Learned estimates of DFT results for real and hypothetical materials:

Compound & Symmetry & Theory & ε$_{2}$ at 5 eV excluding the intraband (Drude) term \\
\hline
Mn$_{2}$Sn & P6$_{3}$/mmc & ML-r²SCAN & 9.3 \\